We used a machine-learned model to estimate what the named method would give for every value below; these are not calculations or measurements. Some random noise has been added.

Estimated r2SCAN puts the segregation energy (energy change on moving the dopant from inside the semiconductor to its most stable interface site) for a single C atom replacing Ge at the plane of contact between ZrGe (FeB type) and Ge(111) (remark: an idealized interface) at -1.59 eV.
Result for one Sb atom in place of a host Si atom at the buried interface of Sr-covered Si(110) (remark: an idealized interface), estimated r2SCAN level, interface segregation energy (lowest-energy interface site minus semiconductor bulk site): -1.4 eV.
Note that the estimated r2SCAN interface segregation energy for the Te-on-Si substitution in the interfacial region of TiIr3 (relaxed from COD 1523588)/Si(001) (remark: an idealized interface) is -1.3 eV.
System: one vanadium atom in an interstitial position at the LaGe/Si(111) interface (remark: an idealized interface); functional: estimated r2SCAN; bulk-to-interface segregation energy: -1.47 eV.
